Values estimated by a neural network (not calculations):

ML-r²SCAN+U predicts that monoclinic NiLu₂O₅ (C2/c, No. 15) (remark: without LO-TO splitting) has a highest-frequency Γ mode without LO–TO splitting of 716 cm-1.
ML-r²SCAN+rVV10 predicts that monoclinic CuSbS₄ (C2/c, No. 15) (remark: without LO-TO splitting) has a highest-frequency Γ mode without LO–TO splitting of 441 cm-1.
ML-PBE0 gives cubic ZnCl₂ (zinc chloride) (P2₁3, No. 198) (remark: without LO-TO splitting) a highest-frequency Γ mode without LO–TO splitting of 332 cm-1.
ML-r²SCAN+rVV10 gives rhombohedral HgK₄P₂ (R3̄m, No. 166) (remark: without LO-TO splitting) a highest-frequency Γ mode without LO–TO splitting of 338 cm-1.
ML-r²SCAN+U predicts that monoclinic Cs₃SbO₃ (P2₁/c, No. 14) (remark: without LO-TO splitting) has a highest-frequency Γ mode without LO–TO splitting of 637 cm-1.
ML-r²SCAN gives tetragonal Ni₂ZrMgSb₂ (I4̄2d, No. 122) (remark: without LO-TO splitting) a highest-frequency Γ mode without LO–TO splitting of 258 cm-1.
ML-r²SCAN+rVV10 gives orthorhombic ZrGeTeS₃ (Cmc2₁, No. 36) (remark: without LO-TO splitting) a highest-frequency Γ mode without LO–TO splitting of 408 cm-1.
ML-r²SCAN predicts that monoclinic Ag₄P₂Se₇ (C2/c, No. 15) (remark: without LO-TO splitting) has a highest-frequency Γ mode without LO–TO splitting of 449 cm-1.
ML-r²SCAN predicts that tetragonal Cu₄GeP₈ (I4₁/a, No. 88) (remark: without LO-TO splitting) has a highest-frequency Γ mode without LO–TO splitting of 471 cm-1.
ML-r²SCAN+rVV10 predicts that rhombohedral BeSiAg₂Te₃Se (R3̄m, No. 166) (remark: without LO-TO splitting) has a highest-frequency Γ mode without LO–TO splitting of 524 cm-1.
ML-r²SCAN predicts that monoclinic Hg₃MgEu₃SrO₈ (C2/m, No. 12) (remark: without LO-TO splitting) has a highest-frequency Γ mode without LO–TO splitting of 602 cm-1.
ML-r²SCAN gives rhombohedral Ga₂Mo₅C₃ (R3̄m, No. 166) (remark: without LO-TO splitting) a highest-frequency Γ mode without LO–TO splitting of 643 cm-1.
ML-r²SCAN gives orthorhombic MgSeO₄ (magnesium selenate) (Pnma, No. 62) (remark: without LO-TO splitting) a highest-frequency Γ mode without LO–TO splitting of 968 cm-1.
ML-r²SCAN gives KBa2SiO4Br (I4/mcm) (remark: without LO-TO splitting) a highest-frequency Γ mode without LO–TO splitting of 917 cm-1.
ML-r²SCAN predicts that orthorhombic AlPdSm (Pnma, No. 62) (remark: without LO-TO splitting) has a highest-frequency Γ mode without LO–TO splitting of 274 cm-1.
ML-r²SCAN+rVV10 gives monoclinic NbOBr₃ (niobium oxytribromide) (C2/m, No. 12) (remark: without LO-TO splitting) a highest-frequency Γ mode without LO–TO splitting of 658 cm-1.
ML-HSEsol gives monoclinic AlCaAgS₃ (Cm, No. 8) (remark: without LO-TO splitting) a highest-frequency Γ mode without LO–TO splitting of 495 cm-1.
ML-r²SCAN gives orthorhombic ZnC₂N₄H₂ (Pnnm, No. 58) (remark: without LO-TO splitting) a highest-frequency Γ mode without LO–TO splitting of 3623 cm-1.
ML-r²SCAN predicts that tetragonal LiPF₆ (lithium hexafluorophosphate) (P4mm, No. 99) (remark: without LO-TO splitting) has a highest-frequency Γ mode without LO–TO splitting of 877 cm-1.
ML-r²SCAN gives trigonal Ba₂CN₂F₂ (P3̄m1, No. 164) (remark: without LO-TO splitting) a highest-frequency Γ mode without LO–TO splitting of 2137 cm-1.
ML-r²SCAN predicts that rhombohedral Mn₂Mg₂Al (R3̄, No. 148) (remark: without LO-TO splitting) has a highest-frequency Γ mode without LO–TO splitting of 318 cm-1.
ML-r²SCAN+rVV10 gives VN3S2Br2 (P-1) (remark: without LO-TO splitting) a highest-frequency Γ mode without LO–TO splitting of 1500 cm-1.
ML-r²SCAN gives tetragonal LuBa₂LiH₄O₂ (P4/mmm, No. 123) (remark: without LO-TO splitting) a highest-frequency Γ mode without LO–TO splitting of 1203 cm-1.
ML-r²SCAN predicts that monoclinic LuTaO₄ (lutetium tantalate) (C2/c, No. 15) (remark: without LO-TO splitting) has a highest-frequency Γ mode without LO–TO splitting of 814 cm-1.